Machine-learning estimates, not calculations

surrogate HSE06 gives a F_N substitution next to a Si_B substitution in h-BN [P63/mmc] a complex binding energy for total charge 0 of 2.46 eV.